# Surrogate-model predictions (not first-principles results)

Q: What does ML-r²SCAN give for mercury beryllium sulfide (HgBeS2) (space group P-4m2, no. 115)?
A: The electron DOS effective mass is 0.22 m0.

Task: estimate the ML-HSE06 result for strontium bismuth cobalt oxide (SrBiCoO6) (space group P-31c, no. 163).
Answer: electron DOS effective mass 5 m0

Q: What does ML-r²SCAN+rVV10 give for C4H16F4PdN6 (space group C2/c)?
A: The electron DOS effective mass is 8 m0.

Task: estimate the ML-r²SCAN result for CaBe2B2H12 (space group F-43m).
Answer: electron DOS effective mass 1.6 m0

Task: estimate the ML-r²SCAN result for Na2UO2F4 (space group C2/m, no. 12).
Answer: electron DOS effective mass 37 m0

Q: What does ML-r²SCAN give for NaMgPO4 (sodium magnesium phosphate) (space group Pnma, no. 62)?
A: The electron DOS effective mass is 0.5 m0.

Q: What does ML-r²SCAN+rVV10 give for Ba5TeSe4 (space group Immm)?
A: The electron DOS effective mass is 0.9 m0.

Q: What does ML-r²SCAN give for calcium manganese nitride (Ca2MnN2) (space group P-3m1, no. 164)?
A: The electron DOS effective mass is 2.1 m0.